| crystal | symmetry | functional | longitudinal sound velocity [km s⁻¹] |
|---|---|---|---|
| tetragonal SrAlAs$_{2}$Ga | No. 123 | ML-DFT-r2SCAN | 4.4 |
| orthorhombic Ba$_{4}$RhAg$_{8}$ | No. 25 | ML-DFT-r2SCAN | 3.0 |
| hexagonal BaIn$_{2}$ | No. 194 | ML-DFT-r2SCAN | 3.3 |
| Y6RhGe2S14 | P1 | ML-DFT-r2SCAN | 5.2 |
| trigonal V$_{2}$Hf$_{4}$O$_{3}$ | No. 164 | ML-DFT-r2SCAN | 5.3 |
| orthorhombic Cu$_{3}$VTe$_{2}$O$_{2}$ | No. 35 | ML-DFT-r2SCAN | 3.7 |
| triclinic Cu$_{2}$Si$_{21}$Pd$_{12}$Au$_{4}$ | No. 2 | ML-DFT-r2SCAN | 5.4 |
| RbAu(SO4)2 | P-1 | ML-DFT-r2SCAN | 3.0 |